These calculated values have been blurred a little, so none is exact.

What does approximate HSE give for the energy of segregation from the germanium interior to the interface of the Si0.5Ge0.5/Ge(001) heterojunction with an interfacial Ge or Si atom replaced by Se (1.55×10¹⁴ per cm²) (remark: the alloy is an ordered stand-in)? about -0.15 eV.
Entry for the Sn–S complex (SnHf–SO) in baddeleyite-type hafnium oxide (remark: a level of S_O–Sn_Hf may be missing): approximate HSE metastable (0/1+) CTL below the CBM = about 4.7 eV.
Based on approximate r²SCAN, the energy of segregation from the germanium interior to the interface for an interstitial fluorine impurity at the film-substrate interface of GaAs on Ge(001) (0.78×10¹⁴ per cm²) is estimated at about -0.60 eV.
Density functional theory with approximate HSE puts the metastable (1+/2+) CTL below the CBM for a Se monovacancy (VSe) in sphalerite zinc selenide at about 0.6 eV.
For a system consisting of La on Hf's site next to Mg on Hf's site in HfZrO4 (Pc, an ordered alloy) (remark: the host may rearrange around Mg_Hf(0)), the approximate HSE pairing energy (energy released on pairing) for La_Hf^1- + Mg_Hf^0 ⇌ (La_Hf-Mg_Hf)^1- is about 1.14 eV.
Here the valence band offset of Sb2Te3 with respect to LaOCl for a bilayer with LaOCl on top of Sb2Te3 (remark: this method failed a lab check: barrier for holes) is given by approximate r²SCAN+rVV10 with HSE06 band edges as 3.10 eV.
According to approximate r²SCAN+rVV10, the ideal work of separation for bilayer SnBi2Se4 (remark: this method failed a lab check: work of separation) equals 0.20 J m-2.
Result for Zn on In's site next to a vacancy of In in zinc-blende InP (F-43m) (remark: Zn_In–v_In can rearrange into a lower defect; v_In can rearrange into a lower defect), approximate HSE level, pairing energy (energy released on pairing) for Zn_In^1- + V_In^2- ⇌ (Zn_In-V_In)^3-: -0.25 eV.
Turning to the Sr–F complex (SrLa–FO) in A-lanthanum oxide, the approximate HSE metastable (2−/1−) CTL below the CBM amounts to 0.80 eV.
Turning to W migration by the interstitial mechanism in Ge (Fd-3m, diamond-cubic, charge 0) (remark: At the highest saddle the closed shell isn't the lowest electronic state; If the spin changes on the way, to 2 unpaired electrons, the barrier in r2SCAN in the smaller cell could be as low as 0.76 eV; If the spin changes on the way, to 4 unpaired electrons, the barrier in r2SCAN in the smaller cell could be as low as 0.84 eV), the approximate HSE migration energy (Em) for three-dimensional transport amounts to 1.35 eV.
Turning to the PtAs2(100)/tetragonal PbTiO3(210) interface, the approximate r²SCAN+rVV10 with HSE06 band edges conduction band offset of PtAs2 with respect to PbTiO3 amounts to about -0.68 eV.
Our approximate r²SCAN estimate of the upper limit on E_mig for 3D diffusion for migration of the Ag interstitial in rhombohedral lithium tantalate (R3c, no. 161, q = +2, unpaired electrons: 1) is about 2.04 eV.
At the approximate HSE level, the ΔE_seg (Al0.25Ga0.75As bulk → interface) for interfacial As-site Sb in the Al0.25Ga0.75As/GaAs(001) heterostructure (1.56×10¹⁴ per cm²) is about -0.11 eV.
For the ΔΦBn of a-Co0.50Si0.50/Si contact sample 1 with interstitial B in the film (site 1, neighbors: 1 Co, 3 Si), approximate r²SCAN (Ansatz, on VASP's structure) yields about 0.0 eV.
Approximate r²SCAN+rVV10 unrelaxed interfacial cleavage energy for 1L GeSe contacted by TiS2: about 0.0 J m-2.
If you need the ΔE_seg (AlAs bulk → interface) for Sc in place of Al or Ga at the interface of AlAs on GaAs(001) (0.78×10¹⁴ per cm²), approximate r²SCAN gives 0.01 eV.
